Compound & Space group & Case & Method & Remark & Result \\
\hline
amorphous SiO$_2$/HfO$_2$ interface modified by an oxide layer of 75 at.% Ho and 25 at.% Nb on a cation basis & - & - & ML-r2SCAN meta-GGA & a learned potential made the glass; this method failed a lab check; the HfO2 is largely crystalline & threshold-voltage change (ΔV$_{TH}$) -0.228 V \\
YCu2Ge & Pnma & (110) surface & ML-r2SCAN+rVV10 & - & E$_{surf}$ 1.57 J/m^2 \\
PtSe$_2$(0001) [P-3m1] covered by Pt$_2$Ge$_3$(100) [Pnma] & - & - & ML-r2SCAN+rVV10 & this method failed a lab check & ideal work of separation 1.03 J/m^2 \\
(100) Cs$_3$NaBePN$_3$ surface & P1, triclinic & - & ML-r2SCAN meta-GGA & - & E$_{vac}$ − E$_{VBM}$ 1.59 eV \\
RbNaLiTlS$_2$ & P1, triclinic & - & ML-r2SCAN and PBEsol+U & - & clamped-ion dielectric permittivity ε(∞) 4.98 \\
Ni(001) deposited on Nb-terminated NbB$_2$(0001) (aluminium diboride structure) & - & - & ML-r2SCAN+rVV10 & this method failed a lab check & ideal work of separation 5.61 J/m^2 \\
interface of Ge with Al$_{0.625}$Ga$_{0.375}$As$_{0.4375}$P$_{0.5625}$, pseudomorphic on Si(001) & - & - & ML-HSE06 with spin–orbit coupling & this method failed a lab check & valence band discontinuity ΔE$_v$ (positive if higher in Ge) 1.32 eV \\
SrGeSe$_2$ & Pnma, orthorhombic & - & ML-HSE06 hybrid DFT & - & clamped-ion dielectric permittivity ε(∞) 7.27 \\
K$_2$Rb$_6$Ca$_4$ReP$_3$O$_{24}$ & C2/c, monoclinic & neutral O vacancy defect, oxygen chemical potential at its upper limit & ML-r2SCAN meta-GGA & - & formation enthalpy 0.40 eV \\
manganous fluoride (MnF$_2$) & P2$_1$/c, monoclinic & (100) facet & ML-r2SCAN meta-GGA & - & E$_{vac}$ − E$_{VBM}$ 5.65 eV \\
titanium orthosilicate (TiSiO$_4$) & Cmc2$_1$, orthorhombic & vacancy-mediated O self-diffusion, ion charge: -2, path: the easiest & ML-HSE06 on a learned potential's paths & - & migration energy barrier 0.98 eV \\
RbCuZrS$_3$ & Cmcm, orthorhombic & Zr-on-S antisite defect & ML-r2SCAN+rVV10 with HSE06 band edges & further charges may be stable & (0/-) defect level above the top of the valence band 1.18 eV \\
K3Ag2Te3P3Pb5 & C2 & - & ML-r2SCAN meta-GGA & - & clamped-ion dielectric permittivity ε(∞) 11.7 \\
Mg$_5$Co$_7$Ru$_2$ & P-31m, trigonal & - & ML-r2SCAN, quasi-harmonic to first order & - & mean linear thermal expansion coefficient at 300 K from r2SCAN 12.2 ppm/°C \\
Rh$_2$O$_3$(100) [Pbcn] with a CuCrO$_2$(1-102) [R-3m] overlayer & - & - & ML-r2SCAN+rVV10 with HSE06 band edges & - & valence band discontinuity ΔE$_v$ (positive if higher in CuCrO$_2$) 0.06 eV \\
AgCuCl$_6$ & P-1, triclinic & - & ML-r2SCAN+rVV10 & - & hole eff. mass 2.76 m₀ \\
(213) AgMg$_2$AlTe$_4$ surface & I-42m, tetragonal & from the bulk band edges & ML-r2SCAN+rVV10 & - & E$_{vac}$ − E$_{VBM}$ 5.88 eV \\
Mg2PbS & P63/mmc & - & ML-r2SCAN meta-GGA & - & electrical resistivity at 300 K 23.3 uOhm cm \\
IrPt/HfO$_2$ & - & - & ML-r2SCAN meta-GGA & a learned potential made the glass & unrelaxed work of separation 1.61 J/m^2 \\
SbSi15F64 & Fm-3m & - & ML-r2SCAN meta-GGA & - & hole eff. mass 23.5 m₀ \\
1L-ZrSe$_3$ contacted by Td-WTe$_2$ & - & - & ML-r2SCAN+rVV10 with HSE06 band edges & this method failed a lab check & electron Schottky barrier 0.39 eV \\
Fe8Si3SnPt4 & P21 & (10-1) surface & ML-r2SCAN meta-GGA & - & E$_{surf}$ 1.54 J/m^2 \\
CdSnAsP & Cc, monoclinic & neutral Cd vacancy defect, cadmium chemical potential at its upper limit & ML-r2SCAN meta-GGA & - & formation enthalpy 2.49 eV \\
MgTi$_4$Al$_4$Pd$_{12}$Ru$_3$ & P4/mmm, tetragonal & - & ML-r2SCAN meta-GGA & - & compression modulus 188 GPa \\
1L-SnSe$_2$ contacted by Td-MoTe$_2$ & - & - & ML-r2SCAN+rVV10 & - & unrelaxed work of separation W$_{sep}$ 0.26 J/m^2 \\
CuPd(110) deposited on NaTaO$_3$(010) (orthorhombic perovskite structure) & - & - & ML-r2SCAN+rVV10 with HSE06 band edges & - & electron Schottky barrier 0.79 eV \\
Tm$_6$Ni$_2$La & Immm, orthorhombic & - & ML-r2SCAN meta-GGA & - & compression modulus 51.7 GPa \\
(110) Ba$_4$Zr$_3$GeSe$_{11}$ surface & Cm, monoclinic & - & ML-r2SCAN+rVV10 & - & E$_{vac}$ − E$_{VBM}$ 5.04 eV \\
PtIn$_2$(110) [Fm-3m] covered by GaTe(20-1) [C2/m] & - & - & ML-r2SCAN+rVV10 & this method failed a lab check & ideal work of separation 0.45 J/m^2 \\
film of MnPt(110) [P4/mmm] on CdO(100) [Fm-3m] & - & - & ML-r2SCAN+rVV10 with HSE06 band edges & this method failed a lab check & electron Schottky barrier -1.01 eV \\
Au(001) on SrMoO4(001) (scheelite structure) & - & - & ML-r2SCAN+rVV10 with HSE06 band edges & - & electron Schottky barrier 1.52 eV \\
film of Pt(100) [Fm-3m] on YAlO$_3$(001) [Pnma] & - & - & ML-r2SCAN+rVV10 with HSE06 band edges & this method failed a lab check & electron Schottky barrier 4.31 eV \\